Estimated by a model fitted to DFT

Compound & Functional & Remark & Interfacial work of separation [J/m²] \\
\hline
chalcopyrite CaGeN$_2$ (001) covered by hexagonal tungsten disulfide (0001) & estimated r2SCAN+rVV10 & - & 0.47 \\
cubic BaMoO$_3$ (100) covered by fcc cobalt (100) & estimated r2SCAN+rVV10 & - & 2.77 \\
monoclinic Sr$_2$Ru$_3$O$_{10}$ (10$\bar{1}$) covered by cubic vanadium nitride (100) & estimated r2SCAN+rVV10 & - & 3.18 \\
iridium (111)/zirconia (001) (tetragonal zirconia structure) interface & estimated r2SCAN+rVV10 & this method failed a lab check: a work of adhesion's change between two substrates & 1.44 \\